Machine-learning estimates, not calculations

Formula	Functional	Remark	Work of separation W_sep [J/m2]
Fm-3m MgS(100) on C2221 Y3TaO7(010)	ML-estimated r2SCAN+rVV10	-	0.84
Pm-3n Nb3Sn(100)/Pm-3m CsPbBr3(100) interface	ML-estimated r2SCAN+rVV10	this method failed a lab check: work of separation	1.39
Pm-3m SrTl(111)/I4/m Nb4N5(001) interface	ML-estimated r2SCAN+rVV10	-	1.42
Pnma SrZrO3(001) on Pnma LaRhO3(001)	ML-estimated r2SCAN+rVV10	-	3.23